Estimated by a model fitted to DFT

{"compound": "Sr₃SnO(110) (Pm3̄m) deposited on LiAlGe(110) (F4̄3m)", "method": "ML-estimated r2SCAN+rVV10", "remark": "this method failed a lab check: work of separation", "W_sep [J m⁻²]": 0.8}
{"compound": "Pnma HfSi(001) on I4/mcm Ta5Si3(110)", "method": "ML-estimated r2SCAN+rVV10", "W_sep [J m⁻²]": 4.21}
{"compound": "NiSi₂(111) (Fm3̄m) deposited on Ag₂O₃(010) (Fdd2)", "method": "ML-estimated r2SCAN+rVV10", "remark": "this method failed a lab check: work of separation", "W_sep [J m⁻²]": 6.47}
{"compound": "P-31m CaSb2O6(10-11) on F-43m TiCoSb(110)", "method": "ML-estimated r2SCAN+rVV10", "W_sep [J m⁻²]": 2.08}
{"compound": "Ag₃Sn(100) (Pmmn) deposited on SrZrN₂(101̄4) (R3̄m)", "method": "ML-estimated r2SCAN+rVV10", "remark": "this method failed a lab check: work of separation", "W_sep [J m⁻²]": 0.97}
{"compound": "Co(0001) (P6₃/mmc) deposited on SrAu₂O₄(112) (I4₁/a)", "method": "ML-estimated r2SCAN+rVV10", "remark": "this method failed a lab check: work of separation", "W_sep [J m⁻²]": 2.85}
{"compound": "Hf₅Te₄(110) (I4/m) deposited on Si(110) (Fd3̄m)", "method": "ML-estimated r2SCAN+rVV10", "remark": "this method failed a lab check: work of separation", "W_sep [J m⁻²]": 1.39}
{"compound": "P4/mmm CoPt(101) on P6222 NbSi2(10-11)", "method": "ML-estimated r2SCAN+rVV10", "W_sep [J m⁻²]": 3.87}
{"compound": "NdPt₂(110) (Fd3̄m) deposited on Pm(0001) (P6₃/mmc)", "method": "ML-estimated r2SCAN+rVV10", "W_sep [J m⁻²]": 3.2}
{"compound": "HoTl(110) (Pm3̄m) deposited on RuAl(111) (Pm3̄m)", "method": "ML-estimated r2SCAN+rVV10", "W_sep [J m⁻²]": 3.77}
{"compound": "Im-3m W(111) on F-43m AlP(111)A", "method": "ML-estimated r2SCAN+rVV10", "remark": "this method failed a lab check: work of separation", "W_sep [J m⁻²]": 3.61}
{"compound": "Pd₄Se(100) (P4̄2₁c) deposited on ZrB₂(112̄0) (P6/mmm)", "method": "ML-estimated r2SCAN+rVV10", "W_sep [J m⁻²]": 4.39}
{"compound": "Fm-3m VN(100) on Fm-3m Co(110)", "method": "ML-estimated r2SCAN+rVV10", "W_sep [J m⁻²]": 3.08}
{"compound": "YH₂(111) (Fm3̄m) deposited on PtSe₂(0001) (P3̄m1)", "method": "ML-estimated r2SCAN+rVV10", "W_sep [J m⁻²]": 1.66}
{"compound": "R-3m PdCoO2(01-12) on P63/mmc PtSn(10-10)", "method": "ML-estimated r2SCAN+rVV10", "W_sep [J m⁻²]": 1.42}
{"compound": "PtGe(001) (Pnma) deposited on InF₃(011̄2) (R3̄c)", "method": "ML-estimated r2SCAN+rVV10", "remark": "this method failed a lab check: work of separation", "W_sep [J m⁻²]": 0.69}